Machine-learning estimates, not calculations

α-quartz SiO2 in P3221, one Li atom in place of a host Si atom with Zr occupying one Si site as its nearest neighbour by ML-estimated HSE06 (remark: shallow levels aren't counted) → ε(+1/0) referenced to the valence band edge 1.57 eV
HfSiO4 in I41/amd, Ta_Hf-Y_Hf complex by ML-estimated HSE06 → binding energy (attraction positive) for Ta_Hf(-1) + Y_Hf(-1) → Ta_Hf–Y_Hf(-2) -0.2 eV
zinc-blende InP in F-43m, Fe_i defect directly beside one Ba atom in place of a host In atom by ML-HSE06 → pair binding energy (Ba_In(0) + Fe_i(+1) → Ba_In–Fe_i(+1)) 0.8 eV
Hf0.5Zr0.5O2 in hafnia's polar orthorhombic form, with Hf and Zr in alternate (001) planes, As_Zr-W_Hf pair by estimated HSE06 (remark: shallow levels aren't counted) → ε(-5/-6) − E_V 5.37 eV
monoclinic ZrO2 in P21/c, Ge occupying one Zr site as a nearest neighbour of the Co interstitial by surrogate HSE06 → binding energy of the complex formed via Ge_Zr(-2) + Co_i(+1) → Ge_Zr–Co_i(-1) 1 eV
rock-salt MgO, C_O-Cu_i pair by estimated HSE06 (remark: shallow levels aren't counted) → transition level above valence band (+5/+4) 0.92 eV
corundum (aluminum(III) oxide), substitutional Sn impurity at the Al site complexed with an interstitial vanadium atom by ML-estimated HSE06 (remark: shallow levels aren't counted) → (3+/2+) triple donor level above the valence band 3.5 eV
CuAu-I ordered InGaAs2 in P-4m2, complex of a S_As substitution and Ti in place of one In atom, an ordered alloy by surrogate HSE06 → E_B (neutral) -0.26 eV
diamond, P occupying one C site adjacent to one Sb atom in place of a host C atom by estimated HSE06 → defect-pair binding energy for P_C(+1) + Sb_C(+1) → P_C–Sb_C(+2) -3.35 eV
bulk hexagonal BN, P replacing a B atom next to a N interstitial by ML-estimated HSE06 → pair binding energy at total charge -3 2.75 eV
β-Ga2O3, Fe on Ga's site next to interstitial Co by ML-HSE06 (remark: shallow levels aren't counted) → position of the +2/+1 level above the VBM 2.46 eV
wurtzite GaN, nearest-neighbour configuration of I substituting for N and Al at a site normally held by Ga by ML-estimated HSE06 (remark: shallow levels aren't counted) → transition level above valence band (+2/0) 2.87 eV